Crystal	Space group	System	Method	IP [eV]
(001) Ba1 Cs1 F1 Te1 surface	P4/nmm	from the bulk band edges	ML-r2SCAN+rVV10	3.30